Machine-learning estimates, not calculations

Calculations on S on the Si site adjacent to the Ni interstitial (S_Si–Ni_i) in 4H-silicon carbide (P63mc) with ML-predicted HSE (remark: shallow levels aren't counted) yield a transition level above valence band (+1/0) of 2.16 eV.
With estimated HSE, we obtain for Re on the Ga site adjacent to Ta on the Ga site (ReGa–TaGa) in hexagonal gallium nitride a binding energy (positive if they attract) (Re_Ga(-1) + Ta_Ga(0) → Re_Ga–Ta_Ga(-1)) of 0.96 eV.
With ML-HSE, we obtain for the F interstitial adjacent to the vanadium interstitial in monoclinic hafnium oxide (P21/c) a binding energy (positive if they attract) (F_i(-1) + vanadium_i(+2) → F_i–vanadium_i(+1)) of 0.83 eV.
With ML-predicted HSE, we obtain for Fe on the Al site adjacent to the O self-interstitial (Fe_Al–O_i) in alpha-alumina (R-3c) (remark: shallow levels aren't counted) a transition level above valence band (-3/-4) of 8.03 eV.
Calculations on Be_i diffusion in Cu2O (cuprous oxide) (Pn-3m) (cuprite, 2+ charge state) with ML-r²SCAN yield a migration barrier of 0.6 eV.
With ML-HSE, we obtain for Ga on the N site adjacent to the Ni interstitial (Ga_N–Ni_i) in h-boron nitride (P63/mmc) a binding energy (positive if they attract) (Ga_N(+1) + Ni_i(+1) → Ga_N–Ni_i(+2)) of 1.3 eV.
With ML-predicted HSE, we obtain for vacancy-assisted diffusion of substitutional Nb on Ga sites in Ga2O3 (gallium oxide) (C2/m) (β-phase, 1- charge state) a migration barrier of 2.7 eV.
With estimated HSE, we obtain for a Bi substitutional adjacent to an O substitutional (BiSi–OSi) in diamond cubic silicon a binding energy (positive if they attract) (Bi_Si(+1) + O_Si(0) → Bi_Si–O_Si(+1)) of 1.49 eV.
With surrogate HSE, we obtain for Re on the Si site adjacent to the C interstitial (Re_Si–C_i) in α-quartz silica a binding energy (positive if they attract) (Re_Si(+1) + C_i(0) → Re_Si–C_i(+1)) of 2.36 eV.
Calculations on Nb on Zr's site next to Ta on Zr's site in monoclinic ZrO2 (P21/c) with surrogate HSE yield a binding energy (positive if they attract) (Fermi level at the host's own trapped hole's level) of -0.1 eV.